Machine-learning estimates (not first-principles results)

crystal; theory; remark; electron barrier [eV]
Cd(0001) contact to monolayer ZrS2; ML-r2SCAN+rVV10 with HSE06 band edges; this method failed a lab check; 0.27
IrTe2 contact to monolayer WS2; ML-r2SCAN+rVV10 with HSE06 band edges; this method failed a lab check; 1.10
NiSi2(110) contact to monolayer ZrS2; ML-r2SCAN+rVV10 with HSE06 band edges; this method failed a lab check; 0.35
Mo(100) contact to monolayer SnS2; ML-r2SCAN+rVV10 with HSE06 band edges; this method failed a lab check; 0.69
Nb2CS2 contact to monolayer SnO; ML-r2SCAN+rVV10 with HSE06 band edges; this method failed a lab check; 3.14
TaSe2 contact to monolayer Bi2Se3; ML-r2SCAN+rVV10 with HSE06 band edges; this method failed a lab check; 0.09
monolayer TiS3 on HfN(100); ML-r2SCAN+rVV10 with HSE06 band edges; this method failed a lab check; 0.07
Os(10-10) contact to monolayer PdS2; ML-r2SCAN+rVV10 with HSE06 band edges; this method failed a lab check; 1.02